Rough figures, taken from calculations and perturbed at random

{"compound": "w-AlN", "system": "Ge on Al's site next to interstitial H", "method": "approximate HSE06", "energy of the 0/-2 transition above the valence band top [eV]": 5.54}
{"compound": "rutile SnO2", "space_group": "P42/mnm", "system": "nearest-neighbor pair of a missing oxygen atom and nitrogen at an oxygen site", "method": "approximate HSE06", "defect-pair binding energy for N_O(0) + v_O(+2) → N_O–v_O(+2) [eV]": 0.17}
{"compound": "monoclinic HfO2", "space_group": "P21/c", "system": "single N atom replacing O paired with Ba substituting for Hf at nearest-neighbour distance", "method": "approximate HSE06", "remark": "Ba_Hf–N_O(+4) may not be converged; the host may rearrange around Ba_Hf–N_O(+3); the host may rearrange around Ba_Hf–N_O(+4)", "transition level above valence band (+4/+3) [eV]": -0.06}
{"compound": "wurtzite GaN", "system": "first-neighbour pair formed by one Be atom in an interstitial position and substitutional Li on the Ga site", "method": "approximate HSE06", "remark": "Li_Ga–Be_i can rearrange into a lower defect", "binding energy (positive if they attract) (Li_Ga(-1) + Be_i(+2) → Li_Ga–Be_i(+1)) [eV]": 3.31}
{"compound": "Y2O3", "space_group": "Ia-3", "system": "F interstitial in charge state -1, bixbyite", "method": "approximate HSE06", "energy barrier for diffusion (excluding formation) (in all three dimensions) [eV]": 2.09}
{"compound": "2H-MoS2", "system": "Ta on Mo's site next to a vacancy of Mo", "method": "approximate HSE06", "binding energy with the Fermi level at mid-gap [eV]": -0.11}
{"compound": "cubic BN", "system": "nearest-neighbour configuration of the B monovacancy and Mg occupying one B site", "method": "approximate HSE06", "remark": "Mg_B–v_B(-4) may not be converged; Mg_B–v_B can rearrange into a lower defect; v_B(-3) may not be converged", "stabilization energy of the pair in Mg_B(-1) + v_B(-3) → Mg_B–v_B(-4) [eV]": -2.22}
{"compound": "InGaZnO4", "space_group": "P2/m", "system": "empty Ga lattice site immediately neighbouring the Li-on-Zn substitution, an ordered alloy", "method": "approximate HSE06", "remark": "the host may rearrange around Li_Zn–v_Ga(+1); Li_Zn–v_Ga can rearrange into a lower defect; the host may rearrange around v_Ga(0); v_Ga can rearrange into a lower defect", "association energy for Li_Zn(+1) + v_Ga(0) → Li_Zn–v_Ga(+1) [eV]": 2.27}
{"compound": "4H-SiC", "space_group": "P63mc", "system": "vanadium (V, which isn't a vacancy) on Si's site next to a vacancy of C", "method": "approximate DFT-HSE06", "E(0/+1) - E_VBM [eV]": 1.02}
{"compound": "monoclinic Ga2O3", "system": "S on O's site next to Ti on Ga's site", "method": "approximate HSE06", "binding energy (positive if they attract) (S_O(0) + Ti_Ga(0) → S_O–Ti_Ga(0)) [eV]": -0.71}
{"compound": "ZnS", "system": "vacancy-assisted Sn on Zn sites (with V_Zn) [0], zinc-blende", "method": "approximate r2SCAN", "diffusion barrier (in all three dimensions) [eV]": 1.65}
{"compound": "monoclinic ZrO2", "system": "complex of Ti substituting for Zr and one Sc atom in place of a host Zr atom at nearest-neighbour separation", "method": "approximate HSE06", "binding energy (positive if they attract) (Sc_Zr(-1) + Ti_Zr(0) → Sc_Zr–Ti_Zr(-1)) [eV]": 0.47}
{"compound": "HfZrO4", "space_group": "Pc", "system": "Ga_Hf-V_O complex, an ordered alloy", "method": "approximate HSE06", "remark": "the host may rearrange around Ga_Hf(+1)", "binding energy (positive if they attract) (Fermi level at the host's own trapped hole's level) [eV]": 0.58}
{"compound": "garnet Y3Al5O12", "system": "Na on interstitial sites in the +1 charge state", "method": "approximate r2SCAN", "hopping barrier for long-range diffusion (along [1 -1 1]) [eV]": 0.57}
{"compound": "MgO", "space_group": "Fm-3m", "system": "B_Mg-Na_Mg complex", "method": "approximate HSE06", "+1/0 level, VBM-referenced [eV]": 0.27}
{"compound": "WSe2", "system": "Cl_Se + V_Se complex with charge +1, bulk 2H", "method": "approximate HSE06", "hopping barrier for long-range diffusion (within the (0 0 1) plane) [eV]": 3.21}
{"compound": "rhombohedral LiTaO3", "system": "interstitial Br atoms [+1]", "method": "approximate r2SCAN", "migration enthalpy (along [1 2 -1]) [eV]": 1.03}
{"compound": "ZnTe", "system": "Ge atom at an interstitial site, q = 0, zinc-blende", "method": "approximate r2SCAN", "remark": "The lowest form's or the saddle's largest moves, in the smaller cell and then in HSE06, add up to over 0.8 Å, so HSE06's value is less sure", "energy barrier for diffusion (excluding formation) (in all three dimensions) [eV]": 0.55}
{"compound": "GaAs", "space_group": "F-43m", "system": "Li migration by the interstitial mechanism, zinc-blende, charge +1", "method": "approximate r2SCAN", "kinetic barrier to long-range diffusion (in all three dimensions) [eV]": 0.88}
{"compound": "rutile GeO2", "system": "As_Ge-V_O complex", "method": "approximate HSE06", "thermodynamic charge transition level (+3/+1) from the valence band [eV]": 2}
{"compound": "zircon, ZrSiO4", "system": "nearest-neighbour pair of La occupying one Zr site and La on the Zr sublattice", "method": "approximate HSE06", "thermodynamic charge transition level (+2/0) from the valence band [eV]": 0.27}
{"compound": "zircon-type HfSiO4", "system": "N on O's site next to N on O's site", "method": "approximate HSE06", "binding energy (attraction positive) for N_O(0) + N_O(+1) → N_O–N_O(+1) [eV]": 2.04}
{"compound": "GaP", "system": "Ga-site B with an adjacent Ga vacancy [-3], zinc-blende", "method": "approximate HSE06", "remark": "The lowest form's or the saddle's largest moves, in the smaller cell and then in HSE06, add up to over 0.8 Å, so HSE06's value is less sure", "hopping barrier for long-range diffusion (in all three dimensions) [eV]": 3.33}
{"compound": "alpha-Al2O3", "space_group": "R-3c", "system": "nearest-neighbour configuration of C at a site normally held by Al and substitutional La on the Al site", "method": "approximate HSE06", "binding energy in the neutral charge state [eV]": 1.25}